Estimates for ideal, clean interfaces

film of P6₃/mmc AuSn(0001) on I4/mmm MoSi₂(110); estimated r2SCAN+rVV10; work of separation: 2.34 J m-2
film of Cmcm InVO₄(011) on Pnnm FeAs₂(001); estimated r2SCAN+rVV10; work of separation: 1.47 J m-2
film of P6̄m2 MoP(101̄1) on Pnnm CuSe₂(001); estimated r2SCAN+rVV10; work of separation: 2.26 J m-2
film of P3̄m1 SiTe₂(0001) on Fd3̄m Si(100); estimated r2SCAN+rVV10 (remark: this method failed a lab check: work of separation); work of separation: 1.17 J m-2
film of P6/mmm BaAg₅(0001) on R3̄m Bi(0001); estimated r2SCAN+rVV10; work of separation: 0.87 J m-2
film of I4/mmm VNi₃(101) on Fm3̄m YP(100); estimated r2SCAN+rVV10; work of separation: 2.93 J m-2
film of Cmcm HfTe₅(010) on I4/mmm ZrH₂(101); estimated r2SCAN+rVV10; work of separation: 0.7 J m-2
film of P6₄22 TaSi₂(101̄0) on Fd3̄m ZrW₂(110); estimated r2SCAN+rVV10; work of separation: 5.3 J m-2